# Surrogate-model predictions (not calculations)

According to ML-HSE06 hybrid DFT, CeAuCl2 [P63/mmc] has an estimated lowest direct bandgap of 2.77 eV. At the ML-r2SCAN+rVV10 level, BaCa2S4Sr [Imma, #74] shows an estimated lowest direct bandgap of 2.58 eV. At the ML-HSE06 hybrid DFT level, Cu4Ga4HO7 [Pbcn, #60] shows an estimated lowest direct bandgap of 2.36 eV. According to ML-HSE06 hybrid DFT, GaN6P3 [P21, #4] has an estimated lowest direct bandgap of 5.18 eV. According to ML-HSE06 hybrid DFT, Cs2F6KTl [Fm-3m, #225] has an estimated lowest direct bandgap of 6.16 eV. According to ML-HSE06 hybrid DFT, AlO6TaZr [Pbcn, #60] has an estimated lowest direct bandgap of 5.18 eV. At the ML-r2SCAN+rVV10 level, Ba2Si2Sr3Te [I-42m, #121] shows an estimated lowest direct bandgap of 0.48 eV. At the ML-HSE06 hybrid DFT level, Al4HfO8 [C2/m, #12] shows an estimated lowest direct bandgap of 6.20 eV. According to ML-HSE06 hybrid DFT, C5H6OW [P212121, #19] has an estimated lowest direct bandgap of 3.09 eV. According to ML-r2SCAN+U+rVV10, C12H24F2N4NiO18Ag2 [P-1] has an estimated lowest direct bandgap of 3.00 eV. At the ML-HSE06 hybrid DFT level, Rb2SiF6 [P63mc] shows an estimated lowest direct bandgap of 9.50 eV. According to ML-r2SCAN+rVV10, calcium fluoride hydride [P4/nmm, #129] has an estimated lowest direct bandgap of 4.64 eV. At the ML-r2SCAN meta-GGA level, MoNd6O19SbSc3 [I4/mmm, #139] (remark: 4f levels left out) shows an estimated lowest direct bandgap of 2.37 eV. At the ML-r2SCAN+rVV10 level, FNbS2 [R3m, #160] shows an estimated lowest direct bandgap of 1.62 eV. At the ML-HSE06 hybrid DFT level, As3Ga3P2Se2Te2 [R3m, #160] shows an estimated lowest direct bandgap of 1.11 eV. At the ML-HSE06 hybrid DFT level, Ag3BiSc2S6 [P-1] shows an estimated lowest direct bandgap of 2.39 eV.